{"formula": "triclinic Ca9Si8B7C6N13", "sg": "P-1, #2", "case": "(0 1 0) face, from the bulk band edges", "xc": "ML-r²SCAN", "ionization potential [eV]": 3.51}
{"formula": "cubic Ni2FeSn", "sg": "Fm-3m, #225", "xc": "ML-r2SCAN, from the Fermi surface", "⟨ħω_p⟩ [eV]": 6.12}